Calculated results with some random noise added

crystal & symmetry & case & functional & remark & result \\
\hline
m-ZrO₂ & - & (Ca_Zr + Al_Zr) complex & approximate HSE06 hybrid DFT & the host may rearrange around Al_Zr–Ca_Zr(-1); the host may rearrange around Ca_Zr(0) & binding energy (positive if they attract) (Al_Zr(-1) + Ca_Zr(0) → Al_Zr–Ca_Zr(-1)) 1.61 eV \\
monoclinic HfO₂ & P2₁/c, no. 14 & (Sn_Hf + In_Hf) complex & approximate HSE06 hybrid DFT & the host may rearrange around In_Hf–Sn_Hf(+1); the host may rearrange around In_Hf(+1) & binding energy (positive if they attract) (In_Hf(+1) + Sn_Hf(0) → In_Hf–Sn_Hf(+1)) -0.07 eV \\